formula & space group & case & functional & result \\
\hline
monoclinic Sr2MnWO6 & No. 14 & at 300 K & ML-r2SCAN+U & lattice heat conductivity 2.8 W m⁻¹ K⁻¹ \\
Sr$_{2}$Ga$_{4}$Ni$_{2}$Au$_{11}$ & P-3m1 & - & ML-r²SCAN & interband imaginary permittivity ε″ at 1.25 eV 29 \\
FeO$_{2}$Br$_{2}$ & C2/m & - & ML-r2SCAN+rVV10 & predicted smallest valence-to-conduction band separation at the same k-point 1.0 eV \\
AgTe$_{5}$Mo$_{4}$ & P-1 & - & ML-r2SCAN+rVV10 & density 7.8 g cm⁻³ \\
V$_{6}$C$_{5}$(0001) [P3$_{1}$12]/PrMg$_{2}$(111) [Fd-3m] & - & - & ML-r2SCAN+rVV10 & work function difference (V$_{6}$C$_{5}$ minus PrMg$_{2}$) 2.4 eV \\
Lu2SiO5 & P21/c & - & ML-r2SCAN + SOC & coefficient α of the linear-in-k spin splitting in the conduction band 0.000 eV Å \\
TiSnPt4O12 & C2/m & - & ML-r2SCAN+U & net magnetic moment μ 0.00 μB per atom \\
YHf$_{3}$Ni$_{4}$ & I-4 & - & ML-r²SCAN & interband imaginary permittivity ε″ at 0.75 eV 54 \\
ordered Ba$_{0.5}$Sr$_{0.5}$Pd$_{2}$In & R-3m & - & ML-r²SCAN & unscreened free-carrier plasma energy ħω_p 5.2 eV \\
Zn$_{2}$Al$_{4}$Cr$_{3}$Te$_{12}$ & C2/m & - & ML-r2SCAN+rVV10 & electronic DOS at the Fermi energy 0.19 per eV per atom \\
Li$_{2}$La$_{2}$Al$_{11}$Co & P4$_{2}$/n & - & ML-r²SCAN & average imaginary part of the interband relative permittivity (800–2500 nm) 42 \\
Y2PdLi8 & P21/c & - & ML-r²SCAN & visible light transmittance of a 10 nm film 51 % \\
BaLaAu$_{2}$ & Pmn2$_{1}$ & - & ML-r²SCAN & density of states at the Fermi level 0.8 per eV per atom \\
SrPtCuPb & R3m & - & ML-r²SCAN & optical absorption per unit volume of a small spherical particle in water between 400 and 700 nm 27 μm²/μm³ \\
ordered In$_{0.5}$Al$_{0.5}$Ag$_{3}$ & P4/mmm & - & ML-r²SCAN & optical absorption per unit volume of a small spherical particle in water between 700 and 1350 nm 1.8 μm²/μm³ \\
Mg$_{2}$FeO$_{3}$F & P4/nmm & - & ML-r2SCAN+U & second-order elastic constant C$_{66}$ 112 GPa \\